# Surrogate-model predictions for possibly hypothetical materials (not calculations)

We ran ML-r²SCAN on Hf2Pd [I4/mcm] (remark: without LO-TO splitting) and found that its highest zone-center phonon is 195 cm⁻¹.
We ran ML-r²SCAN on SrB2O4 (strontium metaborate) [Pccn] (remark: without LO-TO splitting) and found that its highest zone-center phonon is 1457 cm⁻¹.
When Mn2SrO6 [C2/m] is calculated with ML-r2SCAN+U (remark: without LO-TO splitting), the highest zone-center phonon is 700 cm⁻¹.
When Ag2Rb4SbP [Amm2] is calculated with ML-r2SCAN+rVV10 (remark: without LO-TO splitting), the highest zone-center phonon is 257 cm⁻¹.
We ran ML-r²SCAN on Al3GdO6 [R-3c] (remark: without LO-TO splitting) and found that its highest zone-center phonon is 810 cm⁻¹.
We ran ML-r2SCAN+U on Cr2SrBa2O8 [P1] (remark: without LO-TO splitting) and found that its highest zone-center phonon is 869 cm⁻¹.
We ran ML-r²SCAN on CuTlF3 [I4/mcm] (remark: without LO-TO splitting) and found that its highest zone-center phonon is 484 cm⁻¹.
When HgSrSiS4 [Pnn2] is calculated with ML-r2SCAN+rVV10 (remark: without LO-TO splitting), the highest zone-center phonon is 576 cm⁻¹.
When Mg4GeSiO8 [P2_1] is calculated with ML-r²SCAN (remark: without LO-TO splitting), the highest zone-center phonon is 947 cm⁻¹.
We ran ML-r2SCAN+rVV10 on Zn2TeS [Pmmn] (remark: without LO-TO splitting) and found that its highest zone-center phonon is 318 cm⁻¹.
When Zn2SiO4 (zinc orthosilicate) [Fd-3m] is calculated with ML-r2SCAN+U (remark: without LO-TO splitting), the highest zone-center phonon is 879 cm⁻¹.
When RhInF6 [R-3] is calculated with ML-PBEsol+U (remark: without LO-TO splitting), the highest zone-center phonon is 593 cm⁻¹.
When ZnAg2SiSe4 [Pmn2_1] is calculated with ML-r²SCAN (remark: without LO-TO splitting), the highest zone-center phonon is 417 cm⁻¹.
We ran ML-r2SCAN+U on AlCr4B3Mo4O18 [C2/c] (remark: without LO-TO splitting) and found that its highest zone-center phonon is 1057 cm⁻¹.
When Rb2P2S6 [Immm] is calculated with ML-r2SCAN+rVV10 (remark: without LO-TO splitting), the highest zone-center phonon is 669 cm⁻¹.
When Bi4La4SeS5 [P2_1/m] is calculated with ML-r2SCAN+rVV10 (remark: without LO-TO splitting), the highest zone-center phonon is 288 cm⁻¹.
We ran ML-r²SCAN on Pd2MgBaO6 [P-31m] (remark: without LO-TO splitting) and found that its highest zone-center phonon is 605 cm⁻¹.
When C7H14INaO6 [C222_1] is calculated with ML-r2SCAN0 (remark: without LO-TO splitting), the highest zone-center phonon is 3435 cm⁻¹.
We ran ML-r2SCAN+rVV10 on Sn2NbTaB8S18 [C2/c] (remark: without LO-TO splitting) and found that its highest zone-center phonon is 864 cm⁻¹.
We ran ML-r2SCAN+U on V2IrGaO8 [C2/m] (remark: without LO-TO splitting) and found that its highest zone-center phonon is 947 cm⁻¹.
We ran ML-r2SCAN+U on TiFeCaS4 [Imma] (remark: without LO-TO splitting) and found that its highest zone-center phonon is 363 cm⁻¹.
We ran ML-r2SCAN+rVV10 on InMg2AgS4 [I-42m] (remark: without LO-TO splitting) and found that its highest zone-center phonon is 351 cm⁻¹.
We ran ML-r²SCAN on Mg2Se5Te [C2/m] (remark: without LO-TO splitting) and found that its highest zone-center phonon is 286 cm⁻¹.
When TeAs2S2 [P-4m2] is calculated with ML-r2SCAN+rVV10 (remark: without LO-TO splitting), the highest zone-center phonon is 332 cm⁻¹.